Estimates, from a fitted model

For each compound: ML-estimated fundamental band gap [electron-volts]; ML-estimated room-temperature thermal conductivity [W/(m K)]; ML-estimated volume per atom [Å³]; ML-estimated incompressibility [GPa]
Cd2Co2Se7 | 0.92, 1.39, 21.3, 60
MgBe2HgTe4 | 1.89, 1.70, 27.1, 48.9
TlInO3 | 2.07, 7.6, 13.42, 167
Zn0.93S0.85Ga0.07P0.15 | 2.75, 4.55, 19.74, 74
Tl0.8In0.89Sn0.11Se2 | 1.75, 0.459, 28.5, 24.4
WO1.87Se0.13 | 1.03, 11.2, 11.53, 214
Si0.22Sr0.78S | 3.11, 1.67, 25.5, 51
TeS3 | 1.99, 1.60, 25.9, 14.3
LiNb2PS10 | 1.70, 1.76, 22.5, 23.0
Sn0.1Sr0.9S | 3.34, 2.11, 26.9, 55
CsTlCl4 (No. 88) | 3.52, 0.62, 34.0, 10.0
GaP0.79Sb0.21 | 1.78, 15.3, 21.9, 80
Mg0.97Mn0.03O (C2/c) | 5.75, 20.7, 9.42, 165
Na2S0.94Cu0.06O4 | 3.86, 2.33, 12.55, 44.1
ScAsS4 | 2.20, 2.66, 23.0, 27.0
Hg0.8B0.2Br2 | 2.93, 0.350, 31.7, 13.7
La2Ga0.33Er0.06Sb0.94S5 | 1.88, 0.89, 24.1, 54
Cs4Pd3Cl10 | 1.95, 0.78, 32.2, 11.6
BSiS3 | 3.31, 5.3, 18.87, 33.9
Sn0.99In0.02Ga0.02Te0.2Se0.8 | 0.65, 0.77, 28.4, 38.8
In8S4.5Se10.5 (No. 15) | 1.69, 1.13, 26.1, 32.5
ZnW0.88Mo0.12O4 | 3.47, 2.47, 11.32, 148
K0.97Rb0.03CdCO3F | 5.24, 1.91, 14.41, 61
MgSc2O4 (No. 82) | 5.87, 10.1, 11.66, 166
InSb0.5P0.5 | 0.58, 7.1, 29.4, 58
Li3SeCl | 4.62, 2.55, 17.43, 34.8
PO2 | 6.58, 5.0, 13.53, 25.5
Al2MoO6 (No. 136) | 2.98, 10.5, 9.57, 224
NaLiZnSe2 | 2.66, 1.70, 21.0, 37.5
EuCdGe0.9Si0.1S4 | 2.54, 1.30, 23.8, 44.9
NaRu0.2Mn1.8O4 | 1.11, 3.19, 11.28, 98
Mn0.5Sn0.5S2 | 1.56, 3.02, 21.1, 38.7